Values estimated by a neural network (not simulated directly).

crystal & symmetry & method & B$_0$ [GPa] \\
\hline
Zn3Pd2PtGa3 & Pm & ML-r²SCAN & 130 \\